Estimates from a network trained on simulations for materials that may not exist (not first-principles results).

[ML-r2SCAN with HSE06 band edges] Nb3Ge–Ge(111) interface (remark: this method failed a lab check): n-type SBH = 0.51 eV
[ML-r2SCAN+rVV10 with HSE06 band edges] monolayer MoSi2N4 on TiN(110) (remark: this method failed a lab check): n-type SBH = -0.09 eV
[ML-r2SCAN with HSE06 band edges] C7H7BrOS [P2_12_12_1], O_C defect (remark: further charges may be stable): (0/1+) defect level above the top of the valence band = 0.40 eV
[ML-r2SCAN+rVV10] amorphous Sb62P7As6Te25 (remark: a learned potential made the glass): mass density = 5.92 g cm⁻³
[ML-DFT (r2SCAN)] BeAgAs [P4/nmm]: κL (avg., isotopically pure, 300 K, r2SCAN-BTE) = 2.37 W m⁻¹ K⁻¹
[ML-HSE06 + spin-orbit coupling] junction between AlGaAs (31.25% Al) and AlGaAs (68.75% Al), coherently strained to (001)-oriented GaAs (remark: this method failed a lab check): conduction band discontinuity ΔEc (positive if higher in Al0.6875Ga0.3125As) = 0.02 eV
[ML-r2SCAN+D4] Tb2BC [C2/m]: E_f = -0.50 eV atom⁻¹
[ML-DFT (r2SCAN)] LiZrCo4 [F-43m], (100) surface: adsorption energy of NH3 calculated with the r²SCAN functional = -1.06 eV
[ML-HSE06 + spin-orbit coupling] junction between Al0.4375Ga0.5625As0.75P0.25 and AlP, coherently strained to (110)-oriented GaP0.875Sb0.125 (remark: this method failed a lab check): valence band discontinuity ΔEv (positive if higher in Al0.4375Ga0.5625As0.75P0.25) = 0.84 eV
[ML-r2SCAN+rVV10 with HSE06 band edges] rhombohedral Ba2NF(10-14) with a cubic CsAu(110) overlayer: valence band discontinuity ΔEv (positive if higher in CsAu) = -0.21 eV
[ML-r2SCAN+rVV10] Sc6Bi5Te [P-62m]: plasma frequency = 2.45 eV
[ML-hybrid DFT (HSE06)] Tb2S3 [Pnma], F on S's site (remark: further charges may be stable; 4f levels left out): (0/1+) defect level above the top of the valence band = 1.26 eV
[an ML model of a learned potential] amorphous Mg58Ga42 oxide: mass density = 3.59 g cm⁻³
[ML-r2SCAN+U] Cu2Li2TeO6 [C2/m]: bulk modulus K = 84 GPa
[ML-r2SCAN, quasi-harmonic to first order] PaTiAcO6 [Imm2]: mean linear thermal expansion coefficient at 300 K from r2SCAN = 7.8 ppm/K
[ML-r2SCAN+rVV10] YInP4O13 [P2/c]: modulus of rigidity (G) = 41.2 GPa
[ML-DFT (r2SCAN)] Zn3Sc on amorphous ZrO2 (remark: a learned potential made the glass; this method failed a lab check): effective work function (EWF) = 3.68 eV
[ML-r2SCAN+rVV10] R-3c Cr2O3(01-12) on P-3m1 Sm2O2S(0001) (remark: this method failed a lab check): work per unit area to separate the interface into two free surfaces = 1.72 J m-2
[ML-DFT (r2SCAN)] amorphous Sr37Si35Ta28 oxide (remark: a learned potential made the glass): energy of formation = -3.12 eV atom⁻¹
[ML-DFT (r2SCAN)] Co4Ga2Cr3Hf6B8 [P4/mbm]: bulk modulus K = 205 GPa
[ML-hybrid DFT (HSE06)] InSiO3 [P-31m]: optical dielectric constant = 3.42
[ML-r2SCAN+rVV10] R-3m Bi3Se4(0001) on F-43m ZnS(100) (remark: this method failed a lab check): work per unit area to separate the interface into two free surfaces = 0.37 J m-2
[ML-r2SCAN+rVV10] ML PdS2 in contact with Rh(111): unrelaxed W_sep = 2.08 J m-2
[ML-r2SCAN+rVV10] NaGe(Se2O4)F·H2O [P-1]: estimated E_gap = 4.37 eV
[ML-HSE06 + spin-orbit coupling] junction between InGaAs (62.5% In) and In0.375Al0.625As0.125P0.875, coherently strained to (001)-oriented InP (remark: this method failed a lab check): valence band discontinuity ΔEv (positive if higher in In0.625Ga0.375As) = 0.52 eV
[ML-r2SCAN+rVV10] NpCsSe3 [Pm-3m] (remark: without LO-TO splitting): highest-frequency Γ mode without LO–TO splitting = 172 cm⁻¹
[ML-DFT (r2SCAN)] Li8Ti3GeBi4O18 [P4bm]: estimated E_gap = 2.39 eV
[ML-HSE06 + spin-orbit coupling] Si/In0.0625Al0.8125Ga0.125As0.1875P0.8125 on Si(001) (remark: this method failed a lab check): valence band discontinuity ΔEv (positive if higher in Si) = 0.36 eV
[ML-r2SCAN+rVV10] glassy Zn0.29In0.28Al0.26Hf0.17O1.44 (remark: a learned potential made the glass): mass density = 6.21 g cm⁻³
[ML-DFT (r2SCAN)] melt-quenched amorphous Mg27Ni53Si20 (remark: a learned potential made the glass; the modulus is about 15% above a fully relaxed glass's): elastic modulus (E) = 103 GPa
[ML-DFT (r2SCAN)] In solute in hcp Co at 750 K: intergranular segregation free energy = -0.59 eV
[an ML model of a dielectric-dependent hybrid + spin-orbit coupling] NaTaO3/CaHf0.5Ti0.5O3 on Ba0.5Ca0.5TiO3(001) (remark: this method failed a lab check): conduction band discontinuity ΔEc (positive if higher in CaHf0.5Ti0.5O3) = 0.62 eV